## La4Co6N6O (R-3m)
ML-HSE06 results
formation energy per atom: -0.90 eV atom⁻¹

## Sc6Rh5Au (Cmmm)
ML-r²SCAN results
formation energy per atom: -1.00 eV atom⁻¹

## Er2Ti2MoO10 (Fd-3m)
ML-HSE06 results
formation energy per atom: -3.06 eV atom⁻¹

## ScGaNi11Pd14Rh7 (Fm-3m)
ML-r²SCAN results
formation energy per atom: -0.08 eV atom⁻¹